Learned estimates of DFT results for possibly hypothetical materials (not calculations).

When Sr3Te8V2 in R-3c, no. 167 is calculated with ML-r2SCAN+rVV10 (remark: without LO-TO splitting), the top optical phonon is 268 cm⁻¹. When Cu2Np3Rb2S10Sb2 in C2/m, no. 12 is calculated with ML-r2SCAN+rVV10 (remark: without LO-TO splitting), the top optical phonon is 325 cm⁻¹. We ran ML-r2SCAN+U on BaCo3O14P4 in P21/c, no. 14 (remark: without LO-TO splitting) and found that its top optical phonon is 1218 cm⁻¹. We ran ML-r2SCAN+rVV10 on GdKMnSe3 in Cmcm, no. 63 (remark: without LO-TO splitting) and found that its top optical phonon is 245 cm⁻¹.